According to ML-PBE0, monoclinic Na$_{2}$TiNbSi$_{2}$O$_{8}$(AsO$_{4}$) (space group Cc) has a static dielectric constant of 15.4.